Surrogate-model predictions

polar orthorhombic hafnium oxide (Pca21), Sn substituting for Hf adjacent to Zr substituting for Hf / surrogate HSE / binding energy (positive if they attract) (Fermi level at the host's own trapped hole's level): -0.04 eV
beta-gallium oxide, Ta substituting for Ga adjacent to Ta substituting for Ga / ML-HSE / binding energy (positive if they attract) (Fermi level at the conduction band's bottom): 0.44 eV
rhombohedral lanthanum aluminate, Ge substituting for La adjacent to N substituting for O / ML-estimated HSE / binding energy (positive if they attract) (Ge_La(+1) + N_O(+3) → Ge_La–N_O(+4)): 1.1 eV
alpha-alumina, Sn substituting for Al adjacent to Ti substituting for Al / surrogate HSE / binding energy (positive if they attract) (Sn_Al(+1) + Ti_Al(+1) → Sn_Al–Ti_Al(+2)): -0.4 eV